# Values estimated by a neural network (not simulated directly)

We ran ML-DFT (r2SCAN) on Hf3Zn6SiP2Rh12 (P4/mmm) and found that its optical absorption per unit volume of a small spherical particle in water between 400 and 700 nm is 12.3 μm²/μm³. When trigonal Lu2CI2 (P-3m1) is calculated with ML-r2SCAN+rVV10, the m_h (∥ ab) is 0.47 m₀. When the Ni (111)/TaSi2 (0001) interface is calculated with ML-r2SCAN+rVV10, the equilibrium interface separation d_eq is 1.95 Å. When monoclinic LiHP2O6 (C2/c) is calculated with ML-DD-r2SCANH with spin-orbit coupling, the lowest direct band-to-band transition energy minus band gap in DD-r2SCANH is 0.055 eV.